MgAl2SnN4 (space group P-421c) by ML-HSE06 -> ε_∞ 4.73
Cs2Li6PuO6 (space group R-3, No. 148) by ML-HSE06, on the structure from r²SCAN -> ε_∞ (HSE06) 3.20